Surrogate-model predictions

Q: What does surrogate r2SCAN+rVV10 give for a B2 ErMg(100)/tetragonal Sr₂TiO₄(001) stack (remark: this method failed a lab check: work of separation)?
A: The work of interfacial separation is 2.31 J/m².

Q: What does surrogate r2SCAN+rVV10 give for a tetragonal TiAl₃(001)/monoclinic HgCdO₂(111̄) stack (remark: this method failed a lab check: work of separation)?
A: The work of interfacial separation is 3.44 J/m².

Q: What does surrogate r2SCAN+rVV10 give for Fm-3m YSe(100) on I4/mcm CuAl2(110)?
A: The work of interfacial separation is 1.61 J/m².

Task: estimate the surrogate r2SCAN+rVV10 result for a tetragonal Ni₃P(110)/hexagonal Cd(0001) stack.
Answer: work of interfacial separation 1.73 J/m²

Task: estimate the surrogate r2SCAN+rVV10 result for a hexagonal VP(101̄0)/cubic LaMg(110) stack.
Answer: work of interfacial separation 2.45 J/m²

Q: What does surrogate r2SCAN+rVV10 give for an orthorhombic CsS(010)/4H-CdBr₂(0001) [4H polytype] stack?
A: The work of interfacial separation is 0.22 J/m².

Q: What does surrogate r2SCAN+rVV10 give for Pm-3m HoHg(100) on Pbca HfO2(010) (remark: this method failed a lab check: work of separation)?
A: The work of interfacial separation is 2.89 J/m².

Task: estimate the surrogate r2SCAN+rVV10 result for Li(110) on ZrSiO4(101) (zircon structure) (remark: this method failed a lab check: a work of adhesion's change between two substrates).
Answer: work of separation (WoS) 1.94 J/m²

Task: estimate the surrogate r2SCAN+rVV10 result for Cmcm VB(010) on P63/mmc MgMoN2(10-12) (remark: this method failed a lab check: work of separation).
Answer: work of interfacial separation 5.09 J/m²

Task: estimate the surrogate r2SCAN+rVV10 result for a hexagonal AuSn(101̄1)/tetragonal NdOBr(001) stack (remark: this method failed a lab check: work of separation).
Answer: work of interfacial separation 0.34 J/m²

Q: What does surrogate r2SCAN+rVV10 give for a cubic CsAu(110)/tetragonal PbTiO₃(100) stack?
A: The work of interfacial separation is 0.71 J/m².

Task: estimate the surrogate r2SCAN+rVV10 result for a B2 ErMg(110)/cubic LaAlO₃(110) stack (remark: this method failed a lab check: work of separation).
Answer: work of interfacial separation 2.47 J/m²

Task: estimate the surrogate r2SCAN+rVV10 result for a hexagonal Cd(101̄0)/D0a TaNi₃(010) stack.
Answer: work of interfacial separation 3.14 J/m²

Task: estimate the surrogate r2SCAN+rVV10 result for P-3m1 PdTe2(0001) on Pm-3n Nb3Au(111).
Answer: work of interfacial separation 3.05 J/m²

Task: estimate the surrogate r2SCAN+rVV10 result for an orthorhombic Ti₆Ge₅(011)/orthorhombic GeSe(100) stack (remark: this method failed a lab check: work of separation).
Answer: work of interfacial separation 1.94 J/m²

Task: estimate the surrogate r2SCAN+rVV10 result for a trigonal Co₂AlSi₂(0001)/β-Mo₂N(101) stack.
Answer: work of interfacial separation 4.51 J/m²

Task: estimate the surrogate r2SCAN+rVV10 result for I4/mcm Ta2Ni(110) on I4mm Pb2ZrTiO6(110) [perovskite (100)] (remark: this method failed a lab check: work of separation).
Answer: work of interfacial separation 3.25 J/m²

Task: estimate the surrogate r2SCAN+rVV10 result for a cubic Cs₂GeF₆(110)/cubic K₂Se(110) stack.
Answer: work of interfacial separation 0.24 J/m²

Q: What does surrogate r2SCAN+rVV10 give for the Hf(0001)/YB₆(111) interface (remark: this method has passed no lab check, and failed one on pairs that react)?
A: The work of separation (WoS) is 3.47 J/m².

Task: estimate the surrogate r2SCAN+rVV10 result for Co(0001) on WO2(111) (tugarinovite structure) (remark: this method has passed no lab check, and failed one on pairs that react).
Answer: work of separation (WoS) 2.17 J/m²

Q: What does surrogate r2SCAN+rVV10 give for a rhombohedral NaHoS₂(101̄4)/cubic Li₂Te(111) stack?
A: The work of interfacial separation is 0.56 J/m².

Q: What does surrogate r2SCAN+rVV10 give for a B2 TiTc(111)/pyrite-type PdAs₂(111) stack?
A: The work of interfacial separation is 4.7 J/m².

Task: estimate the surrogate r2SCAN+rVV10 result for an orthorhombic Pd₃B(001)/wurtzite-derived Zn₂PN₃(100) stack (remark: this method failed a lab check: work of separation).
Answer: work of interfacial separation 1.89 J/m²

Q: What does surrogate r2SCAN+rVV10 give for Pm-3m TmAu(111) on I4/mmm Sr4P2O(101) (remark: this method failed a lab check: work of separation)?
A: The work of interfacial separation is 1.57 J/m².

Task: estimate the surrogate r2SCAN+rVV10 result for a monoclinic ScTaO₄(010)/scheelite-type ZrGeO₄(001) stack.
Answer: work of interfacial separation 2.34 J/m²

Q: What does surrogate r2SCAN+rVV10 give for the Al(001)/α-silicon nitride-type Si₃N₄(0001) interface (remark: this method failed its lab check)?
A: The work of separation (WoS) is 2.03 J/m².

Task: estimate the surrogate r2SCAN+rVV10 result for a monoclinic Ta₂Se₃(101̄)/fcc Al(100) stack.
Answer: work of interfacial separation 0.66 J/m²

Q: What does surrogate r2SCAN+rVV10 give for a cubic ScAl₃(110)/cubic Nb₃Pt(110) stack?
A: The work of interfacial separation is 4.48 J/m².

Task: estimate the surrogate r2SCAN+rVV10 result for a tetragonal MoSi₂(110)/cubic HfO₂(111) stack (remark: this method failed a lab check: work of separation).
Answer: work of interfacial separation 1.07 J/m²

Task: estimate the surrogate r2SCAN+rVV10 result for an orthorhombic Au₂O₃(100)/rhombohedral GeSb₂Te₄(0001) stack.
Answer: work of interfacial separation 1.04 J/m²

Q: What does surrogate r2SCAN+rVV10 give for P63/mmc Co(0001) on I-42d CuAlS2(101) (remark: this method failed a lab check: work of separation)?
A: The work of interfacial separation is 1.58 J/m².

Task: estimate the surrogate r2SCAN+rVV10 result for Pnma PtGe(011) on Fm-3m TiN(100).
Answer: work of interfacial separation 1.35 J/m²